Rough figures, taken from calculations and perturbed at random.

Within approximate HSE06, the binding energy (positive if they attract) (between neutral defects) for Ti on Mo's site next to interstitial H in 2H-MoS2 (P63/mmc) comes to 1.20 eV.
For a vacancy adjacent to an indium substitutional (Vac(Si)–In(Si)) in silicon-I, we find the approximate HSE06 binding energy (positive if they attract) (between neutral defects) to be about 2.4 eV.
For Ca on Ga's site next to In on Ga's site in beta-Ga2O3 (C2/m), approximate HSE06 gives the binding energy (positive if they attract) (between neutral defects) as about 0.37 eV.
Method: approximate HSE06; property: binding energy (positive if they attract) (between neutral defects); structure: N on O's site next to O on N's site in Si2N2O (Cmc21); value: 3.8 eV.
In the approximate HSE06 description of a calcium-on-gallium substitution adjacent to a carbon-on-oxygen substitution (Ca(Ga)–C(O)) in beta-gallium(III) oxide, the binding energy (positive if they attract) (between neutral defects) is 1.26 eV.
We report the approximate HSE06 binding energy (positive if they attract) (between neutral defects) for a scandium-on-hafnium substitution adjacent to a fluorine-on-oxygen substitution (Sc(Hf)–F(O)) in polar orthorhombic hafnia (Pca21) as about 5.34 eV.
Evaluating the binding energy (positive if they attract) (between neutral defects) for a gallium self-interstitial adjacent to a phosphorus-on-nitrogen substitution (Ga(i)–P(N)) in wurtzite gallium(III) nitride (P63mc) with approximate HSE06 gives -0.17 eV.
Within the approximate HSE06 approximation, the binding energy (positive if they attract) (between neutral defects) for a sulfur vacancy defect adjacent to a tantalum-on-molybdenum substitution (Vac(S)–Ta(Mo)) in 2H-molybdenum disulphide takes the value 0.14 eV.
Based on approximate HSE06, the binding energy (positive if they attract) (between neutral defects) for a calcium-on-zirconium substitution adjacent to a carbon-on-oxygen substitution (Ca(Zr)–C(O)) in baddeleyite (zirconium dioxide) (remark: the host may rearrange around Ca_Zr(0)) is estimated at 5.12 eV.
The predicted binding energy (positive if they attract) (between neutral defects) for a gallium vacancy defect adjacent to a magnesium-on-gallium substitution (Vac(Ga)–Mg(Ga)) in 3C-gallium(III) phosphide (remark: Mg_Ga–v_Ga(0) can rearrange into a lower defect; Mg_Ga–v_Ga can rearrange into a lower defect; v_Ga can rearrange into a lower defect), using approximate HSE06, is 0.9 eV.
In the approximate HSE06 description of a carbon substitutional adjacent to a carbon substitutional (C(Si)–C(Si)) in diamond cubic silicon (Fd-3m), the binding energy (positive if they attract) (between neutral defects) is about -1.12 eV.
Density functional theory with approximate HSE06 puts the binding energy (positive if they attract) (between neutral defects) for a zirconium-on-hafnium substitution adjacent to an yttrium-on-hafnium substitution (Zr(Hf)–Y(Hf)) in ferroelectric orthorhombic hafnia at about -0.2 eV.
Using approximate HSE06, we find that the binding energy (positive if they attract) (between neutral defects) for hydrogen in an interstitial position adjacent to a gallium-on-silicon substitution (H(i)–Ga(Si)) in alpha-quartz silicon dioxide is 6.19 eV.
As for an aluminum-on-germanium substitution adjacent to an aluminum-on-germanium substitution (Al(Ge)–Al(Ge)) in argutite (germania), the binding energy (positive if they attract) (between neutral defects) with approximate HSE06 comes out at 0.69 eV.
